Estimates from a network trained on simulations for materials that may not exist (not first-principles results)

| Compound | Symmetry | Theory | Compression modulus [GPa] |
|---|---|---|---|
| tetragonal BaGe2P2 | P4_2mc | ML-DFT-r2SCAN | 54 |
| orthorhombic SnCdNa2SeS3 | Cmmm | ML-DFT-r2SCAN | 34.1 |
| monoclinic Rb4Ni3F10 (rubidium nickel fluoride) | P2_1 | ML-r²SCAN+U | 46.8 |
| rhombohedral LiCr4B5Ru2 | R3 | ML-DFT-r2SCAN | 197 |
| monoclinic Li3FeTi2O7 (lithium iron titanium oxide) | P2_1 | ML-DFT-r2SCAN | 129 |
| cubic intermetallic Sc3Ir2Cu | Im-3m | ML-DFT-r2SCAN | 146 |
| V3Pt7 | C2/m | ML-DFT-r2SCAN | 245 |
| Rb4ThMo4O16 | C2/c | ML-DFT-r2SCAN | 29.6 |